| Compound | Space group | Method | Remark | Result |
|---|---|---|---|---|
| RbInAl2I8 | P-3, trigonal | ML-r²SCAN+rVV10 | - | hole mass 2.43 m_e |
| amorphous SiO2/HfO2 with an oxide layer of 75% Ga and 25% Yb | - | ML-r2SCAN | a learned potential made the glass; this method failed a lab check; the HfO2 is largely crystalline | threshold shift 0.040 V |